Task: estimate the ML-r2SCAN+U shifted to the HSE06 gap result for Sr3Mn2HfO9 (P-3m1, #164).
Answer: α_direct at λ = 589 nm 0.0 per μm

Q: What does ML-r2SCAN+rVV10 shifted to the HSE06 gap give for Cs2TlUO4 (P2/m, #10)?
A: The α_direct at λ = 589 nm is 0.0 per μm.

Q: What does ML-r2SCAN shifted to the HSE06 gap give for IrAgPd2F6 (R-3c)?
A: The α_direct at λ = 589 nm is 0.1 per μm.

Task: estimate the ML-r2SCAN+rVV10 shifted to the HSE06 gap result for Na3AcSeI10 (P-1, #2).
Answer: α_direct at λ = 589 nm 0.3 per μm